Compound & Space group & Theory & Remark & Result \\
\hline
FrH$_3$K$_2$ & P$\bar{3}$m1, trigonal & ML-r²SCAN+rVV10 & - & electron mass parallel to the c-axis 0.50 m0 \\
Al$_4$As$_2$Y$_5$ & Pbam, orthorhombic & ML-r2SCAN meta-GGA & - & reflectivity (450 nm) 46.3 % \\
K2SnNb5TmCl18 & P1 & ML-HSE06 hybrid DFT & 4f moments left out & net spin moment 0.000 μB per atom \\
C15b LuMgNi$_4$ & - & ML-DFT (PBEsol) & - & density of states at the Fermi energy 0.72 per eV per atom \\
Ge$_2$MoO$_6$ & C2/c, monoclinic & ML-r²SCAN+U & - & T$_{MF}$ 51 K \\
Mg$_2$Rh$_2$Y$_3$ & Cmmm, orthorhombic & ML-r2SCAN meta-GGA & probably metallic, and in good metals electrons carry most of the heat & minimum lattice thermal conductivity 0.597 W m-1 K-1 \\
Au$_3$La$_2$Pd & Pmm2, orthorhombic & ML-r2SCAN meta-GGA & - & transverse wave speed c$_T$ 1.089 km/s \\
Ca$_2$Hf$_3$Si$_4$ & P2$_1$/c, monoclinic & ML-r2SCAN meta-GGA & - & ratio of absorption cross-section to particle volume for a small sphere suspended in water at wavelengths of 400 to 700 nm 15.1 μm²/μm³ \\